* molybdenum telluride Mo3Te4 (P6_3/m): ML-r2SCAN+rVV10 plasma frequency 1.09 eV
* SrMg2GeSi (I4mm): ML-r²SCAN plasma frequency 2.80 eV
* intermetallic Sc4RhZn2Ca (R-3m): ML-r²SCAN plasma frequency 3.08 eV
* intermetallic SrAu3Bi3 (P6_3/m): ML-r2SCAN+rVV10 plasma frequency 2.92 eV
* intermetallic Al2AgZn3 (Fmmm): ML-r²SCAN plasma frequency 7.71 eV
* Sn4Ti2CN (P-3m1): ML-r²SCAN plasma frequency 5.87 eV
* ordered Zr2CoTe2.5Se2.5 (P-3m1): ML-r2SCAN+rVV10 plasma frequency 1.33 eV
* W5SNi4 (P4/mmm): ML-r²SCAN plasma frequency 4.25 eV
* NbZn2Ga6Ni8Pb (P4/nmm): ML-r²SCAN plasma frequency 4.24 eV
* intermetallic Zn5Co2Ni12Pd (Pm): ML-r²SCAN plasma frequency 4.54 eV
* strontium magnesium iridium arsenide Sr2MgIr3As4 (P-4m2): ML-r²SCAN plasma frequency 3.88 eV
* Pd2Zn3 (Cmme): ML-r²SCAN plasma frequency 6.08 eV